Rough figures, taken from calculations and perturbed at random

Task: estimate the approximate HSE06 result for Ga on interstitial sites in the +3 charge state in zinc-blende InP.
Answer: long-range migration barrier (in all three dimensions) 1.62 eV

Task: estimate the approximate HSE06 result for the +3 state of interstitial P in Ga2O3 (β-phase).
Answer: long-range migration barrier (along [0 1 0]) 2.36 eV

Q: What does approximate r2SCAN give for Hf on interstitial sites, q = +4 in SnO2 (P42/mnm) (rutile)?
A: The energy barrier for diffusion (excluding formation) (along [0 0 1]) is 1.86 eV.

Q: What does approximate r2SCAN give for Zn interstitial in charge state 0 in C (Fd-3m) (diamond-cubic) (remark: At the lowest form the closed shell isn't the lowest electronic state; In r2SCAN, at the lowest form, the triplet lies only -0.04 eV from the closed shell before it relaxes, and no path was calculated in it)?
A: The migration barrier (along [1 0 -1]) is 2.27 eV.

Task: estimate the approximate r2SCAN result for Zn migration by the interstitial mechanism in YOF (R-3m) (rhombohedral, charge 0).
Answer: rate-limiting migration barrier (within the (0 0 1) plane) 0.87 eV

Task: estimate the approximate r2SCAN result for diffusing Pt interstitials [0] in In0.5Ga0.5As, with In and Ga in alternate (001) planes (the real alloy is mostly random).
Answer: hopping barrier for long-range diffusion (in all three dimensions) 0.97 eV

Task: estimate the approximate r2SCAN result for Ni interstitial with charge +2 in HfO2 (Pca21) (polar orthorhombic, unpaired electrons: 2).
Answer: migration barrier (along [0 0 1]) 2.22 eV

Q: What does approximate r2SCAN give for the Ga_B–V_B complex [-3] in cubic BN?
A: The migration enthalpy (in all three dimensions) is 2.99 eV.

Q: What does approximate r2SCAN give for Ag_Ni with a neighbouring V_Ni in NiSi2 (fluorite-type) (remark: In r2SCAN the search met a form with two or more host atoms on other elements' sites, 3.2 eV under the path's top)?
A: The migration barrier (in all three dimensions) is 4.04 eV.

Q: What does approximate HSE06 give for He migration by the interstitial mechanism in HfSiO4 (I41/amd) (zircon-type, charge 0)?
A: The migration barrier (along [0 0 1]) is 0.23 eV.

Task: estimate the approximate r2SCAN result for Hf on interstitial sites carrying total charge +4 in α-Al2O3 (remark: 1 of the search's elastic bands or relaxations gave no result, which could hide a lower path).
Answer: hopping barrier for long-range diffusion (in all three dimensions) 3.67 eV

Q: What does approximate r2SCAN give for Cl in interstitial configuration with charge +1 in TiO2 (P42/mnm) (rutile)?
A: The migration barrier (along [0 0 1]) is 0.89 eV.

Task: estimate the approximate HSE06 result for the interstitial Sb atom in charge state -1 in β-Si3N4.
Answer: activation energy for migration (along [0 0 1]) 0.01 eV

Q: What does approximate HSE06 give for Ru on interstitial sites in charge state +1 in SnO (P4/nmm) (tetragonal, unpaired electrons: 1) (remark: The search reached its limit of time before it had tried every likely hop, so a lower path is likelier than usual)?
A: The migration energy (within the (0 0 1) plane) is 0.63 eV.

Q: What does approximate r2SCAN give for the N_S–V_S complex [-1] in WS2 (P63/mmc) (bulk 2H)?
A: The hopping barrier for long-range diffusion (within the (0 0 1) plane) is 2.85 eV.

Task: estimate the approximate r2SCAN result for Ru_int, q = 0 in WSe2 (P63/mmc) (bulk 2H, unpaired electrons: 2).
Answer: migration barrier (within the (0 0 1) plane) 0.88 eV